Estimated by a model fitted to DFT

[ML-DFT-r2SCAN] rocksalt tantalum(IV) carbide, diffusion of C-site Ga via C vacancies: migration barrier = 4.12 eV
[estimated DFT-r2SCAN] zincblende boron monoarsenide, diffusion of B-site Ca via B vacancies, q=+2: migration barrier = 3.6 eV
[surrogate DFT-r2SCAN] wurtzite zinc monoxide, Mn interstitial migration, q=0: migration barrier = 0.57 eV
[ML-estimated DFT-r2SCAN] zincblende cadmium(II) telluride, Pt interstitial migration, q=0: migration barrier = 0.67 eV
[ML-predicted DFT-HSE06] InGaAs2 in P-4m2, Cr migration by the interstitial mechanism, ordered zinc-blende, charge +2: migration barrier = 0.64 eV
[ML-estimated DFT-r2SCAN] Ni in Fm-3m, Te migration by the vacancy mechanism, fcc, on Ni's site, paired with a vacancy of Ni: migration barrier = 1.38 eV
[ML-DFT-HSE06] AlN in P63mc, Se migration by the vacancy mechanism, wurtzite, on N's site, paired with a vacancy of N, charge 0: migration barrier = 5.2 eV
[estimated DFT-r2SCAN] Si in Fd-3m, W migration by the interstitial mechanism, diamond-cubic, charge 0: migration barrier = 1.97 eV
[estimated DFT-r2SCAN] orthorhombic disilicon dinitride oxide, Ta interstitial migration, q=+3: migration barrier = 1.24 eV
[ML-estimated DFT-r2SCAN] WS2 in P63/mmc, Hf migration by the interstitial mechanism, bulk 2H, charge +4: migration barrier = 1.43 eV
[surrogate DFT-HSE06] cuprite red copper oxide, Ru interstitial migration, q=+3: migration barrier = 1.1 eV
[estimated DFT-HSE06] β-gallium sesquioxide, Mn interstitial migration, q=+1: migration barrier = 0.31 eV
[surrogate DFT-r2SCAN] diamond-cubic carbon, diffusion of C-site Fe via C vacancies, q=0: migration barrier = 7.75 eV
[ML-predicted DFT-r2SCAN] garnet Y3Al5O12, As interstitial migration, q=-1: migration barrier = 0.71 eV
[ML-predicted DFT-HSE06] zincblende zinc monoselenide, Mn interstitial migration, q=0: migration barrier = 0.49 eV
[ML-predicted DFT-r2SCAN] fluorite-type calcium difluoride, As interstitial migration, q=+1: migration barrier = 0.97 eV